Machine-learning estimates, not calculations

Calculations on the Ga vacancy with Lu substituting for Ga as its nearest neighbour in zinc-blende GaAs with surrogate HSE06 yield a reaction energy gain for Lu_Ga(0) + v_Ga(-2) → Lu_Ga–v_Ga(-2) of 0.31 eV.
Calculations on Cr migration by the vacancy mechanism in SiC in P63mc (4H, on C's site, paired with a vacancy of C, charge 0) with ML-predicted HSE06 yield a migration barrier of 5.37 eV.
Calculations on C in place of one O atom next to a Cr interstitial in α-Al2O3 with ML-HSE06 yield a binding energy (positive if they attract) (Fermi level at the conduction band's bottom) of 0.48 eV.
Calculations on a F interstitial beside Cu in place of one Y atom in cubic Y2O3 in Ia-3 with ML-HSE06 yield a binding energy associated with Cu_Y(+1) + F_i(0) → Cu_Y–F_i(+1) of 1.18 eV.
Calculations on Te on O's site next to a vacancy of O in α-quartz SiO2 with ML-predicted HSE06 (remark: shallow levels aren't counted) yield a transition level above valence band (+2/0) of 2.83 eV.
With ML-estimated HSE06, we obtain for Si on the Be sublattice as a nearest neighbour of the Br_O substitutional defect in bromellite (BeO) an energy released by the reaction Br_O(+1) + Si_Be(0) → Br_O–Si_Be(+1) of 0.98 eV.
Calculations on C on Ge's site next to interstitial Cu in SiGe, ordered as zinc blende (the real alloy is random) with ML-predicted HSE06 (remark: shallow levels aren't counted) yield a position of the +1/0 level above the VBM of 0.79 eV.
With ML-estimated HSE06, we obtain for a single W vacancy and B substituting for W side by side in bulk 2H-WS2 a binding energy (positive if they attract) (between neutral defects) of 1.3 eV.
Calculations on the Hf_Al-Re_Al complex in wurtzite AlN with ML-HSE06 (remark: shallow levels aren't counted) yield a location of ε(-1/-2) above the valence band edge of 5.51 eV.
Calculations on a C_N substitution next to a Te_N substitution in Si2N2O in Cmc21 with ML-HSE06 (remark: shallow levels aren't counted) yield a transition level below conduction band (+2/+1) of 5.82 eV.
With estimated HSE06, we obtain for Au_i in the +2 charge state in rhombohedral YOF a migration barrier of 1.58 eV.
With ML-predicted HSE06, we obtain for the Y_Mo-N_i pair in molybdenite (MoS2) in P63/mmc a binding energy (positive if they attract) (Y_Mo(-2) + N_i(0) → Y_Mo–N_i(-2)) of 0.57 eV.